Formula, Space group, System, Method, Remark, Ionisation energy [eV]
PbCu2SnS4, "P3221, #154", (10-10) surface plane, ML-DFT (r2SCAN), -, 4.98
Nd3CoO6, Ia-3, (111) surface, ML-DFT (r2SCAN), 4f levels left out, 4.67
SrCe2O5, "Pmmn, #59", (1 0 1) surface plane, ML-DFT (r2SCAN), -, 5.49
YAsSe3, "Pnma, #62", (1 0 0) surface plane, ML-r2SCAN+D4, -, 5.45
InICl4, P2/m, (11-1) surface, ML-r2SCAN+U, -, 7.17
Sr3TeO4, "C2/c, #15", (1 1 0) surface plane, ML-r2SCAN+U, -, 3.75
BaSr4Ca3Ge4, "P2221, #17", (0 1 2) surface plane, ML-DFT (r2SCAN), -, 2.49
KCa(OCN)3, "Pnma, #62", (2 1 0) surface plane, ML-DFT (r2SCAN), -, 6.28
aluminium metaborate, "P63/mmc, #194", (20-21) surface plane, ML-DFT (r2SCAN), -, 7.47
SrSnN2, "R-3m, #166", (11-23) surface plane, ML-DFT (r2SCAN), -, 3.33
VNbO4, P21, (001) surface, ML-DFT (r2SCAN), -, 5.17
RbLiPdAlCaS5, P2221, (210) surface, ML-DFT (r2SCAN), -, 4.90